Crystal, Symmetry, System, Theory, Tunnelling percent of conductivity
SrAs2O4, P21/c, at 300 K, ML-r2SCAN, 11.8
Sr₄Sc₂Te₃SeS₃, "P4/mmm, No. 123", T/K = 300, ML-r²SCAN+rVV10, 6.1
HoBiO₃, "Pnma, No. 62", T/K = 300, ML-r2SCAN, 7.8
Na₄SrSi₃O₉, "R32, No. 155", T/K = 300, ML-r2SCAN, 41.5
ScBiO₃, "R3c, No. 161", T/K = 300, ML-r2SCAN, 12.5
Ba3Sc2O6, Pccn, at 300 K, ML-r²SCAN+U, 13.6
AgGaTeS, "Cc, No. 9", T/K = 300, ML-r2SCAN, 10.0
YBiO₃, "Pnma, No. 62", T/K = 300, ML-r2SCAN, 7.6
Mg2HgSiTe2Se2, Fmm2, at 300 K, ML-r²SCAN+rVV10, 7.3
CsNO₂, "P3₁21, No. 152", T/K = 300, ML-r²SCAN+rVV10, 24.8
La₂Mg₂W₂I₄O₇, "P4₂/m, No. 84", T/K = 300, ML-r2SCAN, 7.4
Ca3Bi2Se6, R-3m, at 300 K, ML-r²SCAN+rVV10, 7.7
La₆Al₂CrSiS₁₅, "P3, No. 143", T/K = 300, ML-r2SCAN, 17.7
Sr₃AlS₄F, "Pnma, No. 62", T/K = 300, ML-r²SCAN+rVV10, 19.5
Fr₃F₈, "P2₁/c, No. 14", T/K = 300, ML-r²SCAN+rVV10, 33.8
MgRh₂HfO₆, "R3, No. 146", T/K = 300, ML-r2SCAN, 0.9